ML estimates for real and hypothetical materials (not calculations)

1. a-Co₄₄Al₁₃B₃₇C₆ (at.%): ML-DFT (r2SCAN) (remark: a learned potential made the glass) formation energy per atom (E_form) -0.05 eV atom⁻¹
2. a-Ti₅₃As₁₃Se₃₄ (at.%): ML-r2SCAN+rVV10 (remark: a learned potential made the glass) formation energy per atom (E_form) -0.93 eV atom⁻¹
3. a-Ge₃P₁₃Te₄₇S₃₇ (at.%): ML-r2SCAN+rVV10 (remark: a learned potential made the glass) formation energy per atom (E_form) 0.02 eV atom⁻¹
4. amorphous Hf69Si27Al4 oxide: ML-r2SCAN+rVV10 (remark: a learned potential made the glass) formation energy per atom (E_form) -3.47 eV atom⁻¹
5. a-HfO₂–Al₂O₃ (84.4 mol% HfO₂, 15.6 mol% Al₂O₃): ML-r2SCAN+rVV10 (remark: a learned potential made the glass) formation energy per atom (E_form) -3.61 eV atom⁻¹
6. amorphous Ni55B35N10 at 2.372 g/cm³: ML-r2SCAN+rVV10 (remark: a learned potential made the glass) formation energy per atom (E_form) 0.00 eV atom⁻¹
7. Zr₅₄Mo₂₈Ni₁₈ metallic glass (at.%): ML-DFT (r2SCAN) (remark: a learned potential made the glass) formation energy per atom (E_form) 0.01 eV atom⁻¹
8. Mn₄₄Mg₄₃B₁₃ metallic glass (at.%): ML-DFT (r2SCAN) (remark: a learned potential made the glass) formation energy per atom (E_form) 0.12 eV atom⁻¹